In5Al5O13 (P2/m)
functional: ML-DFT-HSE06
predicted band gap: 2.79 eV

cubic calcium manganese ruthenium oxide (CaMn3Ru4O12) (#204)
functional: ML-DFT-HSE06
predicted band gap: 0.12 eV

orthorhombic BaCrVOS2 (#74)
functional: ML-DFT-HSE06
predicted band gap: 0.86 eV

LiBaBO3 (P213)
functional: ML-DFT-HSE06
predicted band gap: 6.14 eV

triclinic In17Sc6O33(BO3) (#1)
functional: ML-DFT-HSE06
predicted band gap: 3.41 eV

orthorhombic barium gallium aluminum sulfide (BaGaAlS4) (#23)
functional: ML-HSEsol
predicted band gap: 4.04 eV

triclinic strontium cerium iridium oxide (Sr24CeIr7O48) (#2)
functional: ML-DFT-HSE06
predicted band gap: 0.65 eV

monoclinic gallium aluminum nitride (Ga3AlN4) (#8)
functional: ML-DFT-HSE06
predicted band gap: 3.75 eV

monoclinic BiCoO(PO4) (#14)
functional: ML-DFT-HSE06
predicted band gap: 4.48 eV

tetragonal In2SbN (#115)
functional: ML-HSE06+D3
predicted band gap: 0.00 eV

Ba4CaCuIr4O14 (Amm2)
functional: ML-DFT-HSE06
predicted band gap: 0.10 eV

CsSr3Zr8Se6 (P-6m2)
functional: ML-DFT-HSE06
predicted band gap: 0.00 eV

monoclinic FeTiAsSe2 (#6)
functional: ML-DFT-HSE06
predicted band gap: 0.00 eV

triclinic C26H34Cl4NOAsPd (#1)
functional: ML-DFT-HSE06
predicted band gap: 3.58 eV

orthorhombic Cd3ZnGa4As4S4 (#17)
functional: ML-G0W0 with spin-orbit coupling
predicted band gap: 1.55 eV

trigonal ZnSi3GeO5 (#151)
functional: ML-DFT-HSE06
predicted band gap: 2.56 eV